Calculated results with some random noise added

- diamond-cubic C, diffusion of interstitial Mn, q=0, unpaired electrons: 1: approximate DFT (r2SCAN) (remark: If the spin changes on the way, to 3 unpaired electrons, the barrier in r2SCAN could be as low as 1.38 eV; If the spin changes on the way, to 3 unpaired electrons, the barrier in HSE06 could be as low as 0.82 eV) migration barrier in all three dimensions 2 eV
- orthorhombic N₂OSi₂, diffusion of interstitial H, q=-1: approximate hybrid DFT (HSE06) ΔEm ([0 1 0] direction) 1.13 eV
- zinc-blende SZn, diffusion of interstitial Ta, q=+4, unpaired electrons: 1: approximate hybrid DFT (HSE06) (remark: In r2SCAN a form with the displaced host atom further from the guest, or the host further rearranged, lies up to 0.2 eV below the lowest compact form) migration barrier in all three dimensions 0.88 eV
- ZnO in P63mc, N migration by the vacancy mechanism, wurtzite, on O's site, paired with a vacancy of O, charge +1: approximate DFT (r2SCAN) migration barrier in the (0 0 1) plane 1.2 eV
- monoclinic ZrO2 in P21/c, N on O's site next to a vacancy of O: approximate hybrid DFT (HSE06) Eb ((N_O-V_O)⁺¹ formed from N_O⁻¹ + V_O⁺², isolated defects minus complex) 0.9 eV
- zinc-blende GaP, diffusion of interstitial Si, q=0: approximate hybrid DFT (HSE06) migration barrier in all three dimensions 0.46 eV
- zinc-blende AsGa, complex formed by substitutional In on the Ga site and an As-site vacancy: approximate hybrid DFT (HSE06) (+1/−1) defect level above the top of the valence band 0.34 eV
- wurtzite GaN in P63mc, As on N's site next to a vacancy of N: approximate hybrid DFT (HSE06) (+3/+1) defect level above the top of the valence band 1.35 eV
- bixbyite In₂O₃, complex formed by substitutional W on the In site and substitutional Zr on the In site: approximate hybrid DFT (HSE06) Eb ((W_In-Zr_In)⁺⁴ formed from W_In⁺³ + Zr_In⁺¹, isolated defects minus complex) -0.97 eV
- orthorhombic F₃Y, diffusion of interstitial B, q=-1, unpaired electrons: 2: approximate hybrid DFT (HSE06) (remark: In HSE06 the form with 0 unpaired electrons is 0.13 eV lower, and its own barrier is 1.29 eV) migration barrier in the (1 0 0) plane 1.27 eV
- m-HfO₂, complex formed by substitutional Sc on the Hf site and an O-site vacancy: approximate hybrid DFT (HSE06) (+2/+1) defect level below the bottom of the conduction band 5.76 eV
- c-Si, N interstitial defect: approximate hybrid DFT (HSE06) (+1/0) defect level above the top of the valence band 0.78 eV